Neural-network predictions for materials that may not exist (not calculations).

Task: estimate the ML-r²SCAN result for monoclinic In2 Sb1 Se2 (C2/m) (remark: without LO-TO splitting).
Answer: highest phonon wavenumber at q = 0 (without LO–TO splitting) 223 1/cm

Task: estimate the ML-r2SCAN+rVV10 result for tetragonal Be1 Cu2 Pb1 Se4 (I-42m).
Answer: modulus of elasticity in shear 22.3 GPa

Task: estimate the ML-r2SCAN+rVV10 result for the PbZrO3(011)/cubic GeTe(100) interface, lattice match 2 (remark: this method failed a lab check).
Answer: ideal work of separation 0.66 J/m^2

Task: estimate the ML-r²SCAN result for trigonal As1 Ga1 Ti1 (P-3m1).
Answer: incompressibility 97 GPa

Q: What does ML-HSE give for orthorhombic Cr1 Dy1 O4 (Cmmm) (remark: 4f levels left out)?
A: The estimated bandgap energy is 1.40 eV.

Task: estimate the ML-r2SCAN+rVV10 result for ML PdS2 contacted by Sb(01-12).
Answer: unrelaxed work of adhesion 0.36 J/m^2

Task: estimate the ML-r2SCAN with HSE06 band edges result for ScGa3/GaN(000-1) (remark: this method failed a lab check).
Answer: barrier height ΦBn 0.75 eV

Q: What does ML-r2SCAN+rVV10 give for the interface between Ag(001) and NbC(110) (remark: this method failed a lab check)?
A: The ideal work of separation is 2.40 J/m^2.

Task: estimate the ML-r2SCAN+rVV10 with HSE06 band edges result for the BeO(11-20)/K2Pt(111) heterojunction.
Answer: barrier height for holes going from BeO to K2Pt -4.82 eV

Task: estimate the ML-r²SCAN result for Ba4MgRe2O12 (R-3m).
Answer: effective mass of holes 3.7 m_0

Task: estimate the ML-r2SCAN+rVV10 result for amorphous N67Mo33 oxide (remark: a learned potential made the glass).
Answer: Young's modulus (Y) 36.8 GPa

Q: What does ML-HSE give for the (20-1) surface of monoclinic ordered ZnSnAs1.5P0.5 (C2) (from the bulk band edges)?
A: The IP is 5.11 eV.

Q: What does ML-r2SCAN+rVV10 give for melt-quenched amorphous La18.6Y15.4Al11.3O28.5N26.3 (remark: a learned potential made the glass)?
A: The formation energy per atom is -2.55 eV atom⁻¹.

Task: estimate the ML-r2SCAN+rVV10 result for monoclinic Co1 Mg1 Ni1 O3 (P2_1/m).
Answer: modulus of elasticity in shear 89 GPa

Q: What does ML-r²SCAN give for monoclinic Ca2 Mg1 O6 Ru1 (P2_1/c)?
A: The incompressibility is 148 GPa.

Task: estimate the ML-r2SCAN+rVV10 result for the (10-10) surface of rhombohedral Ir3 Se8 (R-3).
Answer: E_surf 0.99 J/m^2